# Approximate values from a learned model for known or invented materials (not simulated directly)

- hexagonal Mg-V-Sn compound MgV₆Sn₆(0001) slab in P6/mmm: an ML model of the study of adsorption in HSE06+D4 (starting from r2SCAN's structures) HSE06-D4 adsorption energy of OH -1.75 eV
- orthorhombic yttrium niobium silicide (Y₂Nb₃Si₄) in Pnma, (100) face: ML-r2SCAN meta-GGA O adsorption energy (r2SCAN) -2.70 eV
- ScCeCN in R3m, (10-14) surface: ML-r2SCAN meta-GGA H adsorption energy (r2SCAN) -1.17 eV
- tetragonal Y-Nb-Al compound YNb₄Al₈(100) slab in I4/mmm: ML-RPBE RPBE E_ad(OH) -1.47 eV